ML estimates for possibly hypothetical materials (not simulated directly):

When Ir2Nb2Pr (No. 139) is calculated with ML-r2SCAN meta-GGA, the C66 is 72.4 GPa.
When Co9Ga2Ir2Nb2Ta4Zr (No. 38) is calculated with ML-r2SCAN meta-GGA, the C66 is 97.2 GPa.
When MgNb4O6 (No. 123) is calculated with ML-r2SCAN meta-GGA, the C66 is 103.8 GPa.
When Au8Cu2F4H10N4O2 (No. 14) is calculated with ML-r²SCAN+rVV10, the C66 is 15.2 GPa.
We ran ML-r2SCAN meta-GGA on AuLi2SSe3Si (No. 139) and found that its C66 is 16.9 GPa.
We ran ML-r2SCAN meta-GGA on RhRuSe4 (No. 14) and found that its C66 is 70.3 GPa.
We ran ML-r2SCAN meta-GGA on HfIn2P2 (No. 139) and found that its C66 is 41.8 GPa.
When Ni3RhY4 (No. 25) is calculated with ML-r2SCAN meta-GGA, the C66 is 34.7 GPa.
When SrPtO3 (Cmcm) is calculated with ML-r2SCAN meta-GGA, the C66 is 75.2 GPa.
We ran ML-r²SCAN+rVV10 and r²SCAN on ordered Hg0.5Zn0.5Se (No. 33) and found that its C66 is 19.5 GPa.
When Ca9Ga35PtTi (No. 88) is calculated with ML-r2SCAN meta-GGA, the C66 is 35.6 GPa.
When Ag12Ba5Bi8Rh5 (No. 139) is calculated with ML-r2SCAN meta-GGA, the C66 is 22.2 GPa.
When BePd3Si4Sr2 (No. 115) is calculated with ML-r2SCAN meta-GGA, the C66 is 35.6 GPa.
We ran ML-r2SCAN meta-GGA on In5Ni2Sc4 (No. 55) and found that its C66 is 54.4 GPa.
When C8H6Zn2HgN4 (No. 14) is calculated with ML-r²SCAN+rVV10, the C66 is 7.3 GPa.
When Pt4AuAg3 (I4/mmm) is calculated with ML-r2SCAN meta-GGA, the C66 is 54.8 GPa.
When Se18Ta6Ti2Zr (No. 99) is calculated with ML-r²SCAN+rVV10, the C66 is 45.6 GPa.
We ran ML-r²SCAN+rVV10 on CaCd2Hg2Te5 (No. 119) and found that its C66 is 4.4 GPa.
When Ag2AsBaSi (No. 107) is calculated with ML-r2SCAN meta-GGA, the C66 is 30.7 GPa.
We ran ML-r2SCAN meta-GGA on Cu15Nb2Ta3Te20 (No. 4) and found that its C66 is 23.8 GPa.
When Ba4Se3S (I4/mmm) is calculated with ML-r²SCAN+rVV10, the C66 is 21.6 GPa.
When Si4TaTi5 (No. 83) is calculated with ML-r2SCAN meta-GGA, the C66 is 100.2 GPa.
When PdRu3Si4Y2 (No. 115) is calculated with ML-r2SCAN meta-GGA, the C66 is 117.5 GPa.
When Mg2GeVO6 (P1) is calculated with ML-r²SCAN+U, the C66 is 112.1 GPa.